Surrogate-model predictions

Compound & Space group & System & Method & Result \\
\hline
wurtzite GaN & P63mc & Ag on Ga's site next to P on N's site & ML-hybrid DFT (HSE06) & binding energy E$_b$ (Ag$_\text{Ga}^{2-}$ + P$_\text{N}^{0}$ → (Ag$_\text{Ga}$-P$_\text{N}$)$^{2-}$, isolated defects minus complex) 0.15 eV \\
anatase titanium dioxide & - & Ti-site Ca paired with Ti-site Li & ML-hybrid DFT (HSE06) & binding energy E$_b$ (neutral pair from neutral constituents, isolated defects minus complex) 1.08 eV \\
beta-silicon nitride & P6$_3$/m, hexagonal & Si-site C paired with N-site S & ML-estimated hybrid DFT (HSE06) & binding energy E$_b$ (C$_\text{Si}^{0}$ + S$_\text{N}^{1+}$ → (C$_\text{Si}$-S$_\text{N}$)$^{1+}$, isolated defects minus complex) 1.84 eV \\
alpha-quartz silica & - & Si-site Cd paired with O-site I & surrogate hybrid DFT (HSE06) & binding energy E$_b$ (neutral pair from neutral constituents, isolated defects minus complex) 7.24 eV \\
baddeleyite-type hafnia & - & Hf-site Li paired with Hf-site W & ML-predicted hybrid DFT (HSE06) & binding energy E$_b$ (Li$_\text{Hf}^{3-}$ + W$_\text{Hf}^{1+}$ → (Li$_\text{Hf}$-W$_\text{Hf}$)$^{2-}$, isolated defects minus complex) 0.99 eV \\
zinc selenide (ZnSe) & - & Zn-site W paired with the K interstitial & ML-hybrid DFT (HSE06) & binding energy E$_b$ (W$_\text{Zn}^{0}$ + K$_\text{i}^{1+}$ → (W$_\text{Zn}$-K$_\text{i}$)$^{1+}$, isolated defects minus complex) 0.21 eV \\
α-calcium fluoride & - & Ca-site Zn paired with the F self-interstitial & estimated hybrid DFT (HSE06) & binding energy E$_b$ (Zn$_\text{Ca}^{0}$ + F$_\text{i}^{1-}$ → (Zn$_\text{Ca}$-F$_\text{i}$)$^{1-}$, isolated defects minus complex) 0.39 eV \\
aluminum nitride (AlN) & - & Al-site In paired with Al-site Sc & surrogate hybrid DFT (HSE06) & binding energy E$_b$ (In$_\text{Al}^{0}$ + Sc$_\text{Al}^{0}$ → (In$_\text{Al}$-Sc$_\text{Al}$)$^{0}$, isolated defects minus complex) -0.04 eV \\
argutite (germania) & - & Ge-site Al paired with Ge-site Mo & ML-estimated hybrid DFT (HSE06) & binding energy E$_b$ (Fermi level at the conduction band minimum, isolated defects minus complex) 0.09 eV \\
cubic diamond (carbon) & - & Mg at a substitutional site paired with the Cl interstitial & ML-hybrid DFT (HSE06) & binding energy E$_b$ (neutral pair from neutral constituents, isolated defects minus complex) 4.92 eV \\
θ-aluminum oxide & C2/m, monoclinic & Al-site Zr paired with the H interstitial & ML-predicted hybrid DFT (HSE06) & binding energy E$_b$ (Zr$_\text{Al}^{1+}$ + H$_\text{i}^{1-}$ → (Zr$_\text{Al}$-H$_\text{i}$)$^{0}$, isolated defects minus complex) 1.6 eV \\
c-indium(III) oxide & - & In-site Li paired with In-site Sn & ML-predicted hybrid DFT (HSE06) & binding energy E$_b$ (Li$_\text{In}^{1-}$ + Sn$_\text{In}^{1+}$ → (Li$_\text{In}$-Sn$_\text{In}$)$^{0}$, isolated defects minus complex) 0.57 eV \\
magnesium oxide (MgO) & - & Mg-site As paired with the Cu interstitial & ML-predicted hybrid DFT (HSE06) & binding energy E$_b$ (As$_\text{Mg}^{1-}$ + Cu$_\text{i}^{1+}$ → (As$_\text{Mg}$-Cu$_\text{i}$)$^{0}$, isolated defects minus complex) 1.62 eV \\
beta-gallium(III) oxide & C2/m, monoclinic & C interstitial paired with the O self-interstitial & ML-hybrid DFT (HSE06) & binding energy E$_b$ (neutral pair from neutral constituents, isolated defects minus complex) 2.39 eV \\
diamond-cubic Ge & Fd-3m & Te on Ge's site next to interstitial O & surrogate hybrid DFT (HSE06) & binding energy E$_b$ (Te$_\text{Ge}^{2+}$ + O$_\text{i}^{0}$ → (Te$_\text{Ge}$-O$_\text{i}$)$^{2+}$, isolated defects minus complex) 0.11 eV \\
ordered Hf$_{0.5}$Zr$_{0.5}$O$_2$ & Pc, monoclinic & O-site P paired with the F interstitial, modeled as an ordered alloy & surrogate hybrid DFT (HSE06) & binding energy E$_b$ (neutral pair from neutral constituents, isolated defects minus complex) 2.9 eV \\